Task: estimate the ML-r2SCAN result for Ba3Sr3LaGdAu2O12 (space group P-1).
Answer: Poisson ratio (ν) 0.315

Task: estimate the ML-r2SCAN result for tetragonal In8LaPd4 (space group I4/mmm).
Answer: imaginary part of the dielectric constant due to interband transitions at 1 eV 38.8